Surrogate-model predictions

crystal	functional	remark	work of separation [J/m2]
tetragonal SrO2(001) covered by orthorhombic Cs2Se3(010)	ML-estimated r2SCAN+rVV10	-	0.28
I4/mcm W2B(001) on I4/mmm Sr2TiO4(001)	ML-estimated r2SCAN+rVV10	this method failed a lab check: work of separation	1.45
orthorhombic PdSi(011) covered by cubic RuAl(111)	ML-estimated r2SCAN+rVV10	-	5.14
cubic Xe(111) covered by orthorhombic HfSi2(010)	ML-estimated r2SCAN+rVV10	this method failed a lab check: work of separation	0.19
hexagonal CdSe(10-10) covered by fcc Co(110)	ML-estimated r2SCAN+rVV10	this method failed a lab check: work of separation	1.68
kagome CoSn(10-10) covered by hexagonal ZrNi3(10-11)	ML-estimated r2SCAN+rVV10	-	4.2
cubic BaS(100) covered by cubic Fe(110)	ML-estimated r2SCAN+rVV10	this method failed a lab check: work of separation	0.95
I4/m Ti5Se4(100) on P-3m1 ThCu2P2(0001)	ML-estimated r2SCAN+rVV10	this method failed a lab check: work of separation	0.67
cubic GaP(110) covered by D03 Fe3Si(110)	ML-estimated r2SCAN+rVV10	this method failed a lab check: work of separation	2.18
hexagonal ZnO(10-10) covered by monoclinic Sr2B2O5(001)	ML-estimated r2SCAN+rVV10	-	1.51
Fd-3m ScNi2(111) on Pnnm CrB4(001)	ML-estimated r2SCAN+rVV10	-	4.37
W(110)/Li2CO3(001) stack	ML-estimated r2SCAN+rVV10	this method failed a lab check: a work of adhesion's change between two substrates	0.47
cubic TiW(100) [bcc (100)] covered by CrB-type NiB(110)	ML-estimated r2SCAN+rVV10	-	4.75
anti-ThCr2Si2-type Gd2BiO2(001) covered by trigonal Sc2C(0001)	ML-estimated r2SCAN+rVV10	-	2.81
trigonal BaMg2Sb2(10-11) covered by trirutile MgSb2O6(001)	ML-estimated r2SCAN+rVV10	-	1.92
cubic NbRuSb(100) covered by tetragonal Y2BiO2(001)	ML-estimated r2SCAN+rVV10	this method failed a lab check: work of separation	2.07
orthorhombic Ba2ZnAs2(010) covered by cubic BeS(100)	ML-estimated r2SCAN+rVV10	-	1.47
fluorite-type HgF2(110) covered by tetragonal SnO(001)	ML-estimated r2SCAN+rVV10	-	1.15
P213 PdGa(100) on I4/m Nb5Se4(110)	ML-estimated r2SCAN+rVV10	-	1.36
cubic ZnSe(110) covered by antiperovskite Ti3InN(100)	ML-estimated r2SCAN+rVV10	this method failed a lab check: work of separation	1.64
rhombohedral B6As(10-11) covered by B2 TiRe(110)	ML-estimated r2SCAN+rVV10	this method failed a lab check: work of separation	4.99
F-43m InP(110) on P-3m1 Cs2PtC2(10-10)	ML-estimated r2SCAN+rVV10	-	0.34
cubic Si(110) covered by cubic LaS(100)	ML-estimated r2SCAN+rVV10	this method failed a lab check: work of separation	1.8
cubic CuI(110) covered by body-centered tetragonal In(101)	ML-estimated r2SCAN+rVV10	this method failed a lab check: work of separation	0.49
bcc Ta(110) covered by fcc Au(100)	ML-estimated r2SCAN+rVV10	-	4.25
P4/mmm TiAl(110) on P63mc ZnS(10-10) [4H polytype]	ML-estimated r2SCAN+rVV10	this method failed a lab check: work of separation	1.43
Zn(0001)/Si-terminated W5Si3(110) stack	ML-estimated r2SCAN+rVV10	this method has passed no lab check, and failed one on pairs that react	1.78
Fd-3m YRh2(100) on I4/mmm Y2BiO2(001)	ML-estimated r2SCAN+rVV10	-	2.89
cubic Fe4N(111) covered by cubic Ca(111)	ML-estimated r2SCAN+rVV10	-	2.57
tetragonal Ca4As2O(101) covered by tetragonal CaHI(001)	ML-estimated r2SCAN+rVV10	-	0.3
cubic HfRu(111) covered by orthorhombic W2C(010)	ML-estimated r2SCAN+rVV10	-	5.06
P63/mmc Hf3Al3C5(0001) on Fm-3m Au(100)	ML-estimated r2SCAN+rVV10	-	3.28